These notes report only estimates from a machine-learned model of what the named methods would give, not calculations or measurements. Some random noise has been added.

The short answer is that the ML-HSE06 pair dissociation energy (energy needed to split the neutral pair into isolated neutral defects) for a defect pair in Si2N2O with the Cr-on-Si substitution next to Te occupying one O site is 1.7 eV.
The ML-HSE06 prediction for the binding energy of a pair of adjacent defects in germanium comprising Mg on a host lattice site and interstitial W (remark: all defects neutral) is about 2.3 eV.
If ML-HSE06 is used for Sc2O3 containing a single vanadium interstitial and Zn on the Sc sublattice as nearest neighbours, the resulting neutral-state binding energy is 5.2 eV.
Here the bulk-to-interface segregation energy for interstitial Nb in the interfacial region of Au/Si(111) (remark: an idealized interface) is given by ML-r2SCAN as -1.62 eV.
Note on TiPt3 on Si(001) with the B_i defect at the interface (remark: an idealized interface): dopant segregation energy (best interface site relative to the semiconductor interior, negative if the interface is preferred) with ML-r2SCAN is -2.4 eV.
For Ni(111) bonded to orthorhombic perovskite-type LaInO3(100) with 10.6 S atoms per square nanometre in between (remark: this method failed a lab check: a work of adhesion's change between two substrates), we find the ML-r2SCAN+rVV10 relaxed separation work to be 0.4 J/m2.
Entry for the Pb(111)/Zr-ended 211 MAX-type Zr2SnC(0001) junction incorporating 3/4 ML of C (remark: not checked against measurements): ML-r2SCAN relaxed separation energy per unit area = 1.1 J/m2.
For reference, the ML-r2SCAN segregation energy per dopant atom for Al occupying one Ge site sitting between the amorphous Al2Si2O7 film and the Ge(001) surface (remark: an idealized interface; a learned potential made the glass) is -3.8 eV.
Evaluating the work of separation after relaxation for the Ta(110)-on-In2O3(110) (bixbyite structure) interface carrying 9.6 atoms of H per square nanometre (remark: this method failed a lab check: a work of adhesion's change between two substrates) with ML-r2SCAN+rVV10 gives 2.3 J/m2.
According to ML-HSE06, the pairing energy (isolated neutral defects minus neutral pair, positive if bound) for N at a site normally held by Si in the first coordination shell of Se at a site normally held by Si in SiGe, ordered as zinc blende (the real alloy is random) equals 0.9 eV.
